Estimates from a network trained on simulations.

ML-HSE06 + SOC run on Hg0.5625Mg0.4375S/Hg0.125Zn0.875S0.125Se0.875 on GaAs(001) (remark: this method failed a lab check) finished: VBO (Hg0.5625Mg0.4375S − Hg0.125Zn0.875S0.125Se0.875) = -0.51 eV
ML-HSE06 + SOC run on Si1−xGex (x = 0.125)–Si1−xGex (x = 0.9375) heterointerface, strained to Zn0.25Cd0.75S (001) (remark: this method failed a lab check) finished: VBO (Si0.875Ge0.125 − Si0.0625Ge0.9375) = -0.48 eV
ML-HSE06 + SOC run on ZnSe0.6875Te0.3125/Si0.03125Ge0.96875 on InP(001) (remark: this method failed a lab check) finished: VBO (ZnSe0.6875Te0.3125 − Si0.03125Ge0.96875) = -1.09 eV
ML-HSE06 + SOC run on HgxCd1−xTe (x = 0.125)–MgSe1−xTex (x = 0.75) heterointerface, strained to CdTe (001) (remark: this method failed a lab check) finished: VBO (Hg0.125Cd0.875Te − MgSe0.25Te0.75) = 0.72 eV
ML-HSE06 + SOC run on AlSb–In0.625Ga0.375As0.8125Sb0.1875 heterointerface, strained to GaSb (001) (remark: this method failed a lab check) finished: VBO (AlSb − In0.625Ga0.375As0.8125Sb0.1875) = -0.05 eV
ML-HSE06 + SOC run on HgxZn1−xS (x = 0.5)–Hg0.3125Zn0.6875S0.9375Se0.0625 heterointerface, strained to Hg0.3125Zn0.6875S0.9375Se0.0625 (110) (remark: this method failed a lab check) finished: VBO (Hg0.5Zn0.5S − Hg0.3125Zn0.6875S0.9375Se0.0625) = 0.09 eV
ML-HSE06 + SOC run on AlSb–InxGa1−xSb (x = 0.125) heterointerface, strained to AlSb (110) (remark: this method failed a lab check) finished: VBO (AlSb − In0.125Ga0.875Sb) = -0.49 eV
ML-HSE06 + SOC run on AlxGa1−xP (x = 0.875)–GaAs1−xSbx (x = 0.5) heterointerface, strained to GaAs (110) (remark: this method failed a lab check) finished: VBO (Al0.875Ga0.125P − GaAs0.5Sb0.5) = -1.53 eV